Q: What does ML-DFT-r2SCAN give for La₃Pt₃Ga₈ in C2/m, No. 12?
A: The plasma frequency is 3.03 eV.

Q: What does ML-DFT-r2SCAN give for Ba₃SrGe₃PdAu₃ in P1, No. 1?
A: The plasma frequency is 2.35 eV.

Q: What does ML-DFT-r2SCAN give for Ba₃Ru₂P₄ in Fdd2, No. 43?
A: The plasma frequency is 1.69 eV.

Task: estimate the ML-DFT-r2SCAN result for BaMgPt2Ga in I-4m2.
Answer: plasma frequency 4.75 eV

Task: estimate the ML-DFT-r2SCAN result for Ti₂Pd₉Zn in P4/mmm, No. 123.
Answer: plasma frequency 3.43 eV

Q: What does ML-DFT-r2SCAN give for CuCoPdS₄ in Imma, No. 74?
A: The plasma frequency is 0.84 eV.

Q: What does ML-r2SCAN, from the Fermi surface give for Ca4Mg2N in I41/amd?
A: The mean plasma frequency is 2.82 eV.

Task: estimate the ML-DFT-r2SCAN result for CePdAg in P6₃/mmc, No. 194.
Answer: plasma frequency 3.38 eV

Q: What does ML-DFT-r2SCAN give for Sr₇Mn₃Ga₈Sn₇Pt₁₄ in P2₁/m, No. 11?
A: The plasma frequency is 2.77 eV.

Task: estimate the ML-DFT-r2SCAN result for Mg₆AgAu₅ in Immm, No. 71.
Answer: plasma frequency 7.99 eV

Q: What does ML-DFT-r2SCAN give for Ba₂Al₃Cu₄Pt₉ in Pmmn, No. 59?
A: The plasma frequency is 3.50 eV.

Q: What does ML-DFT-r2SCAN give for Ca₆Zn₂Sc in Immm, No. 71?
A: The plasma frequency is 2.03 eV.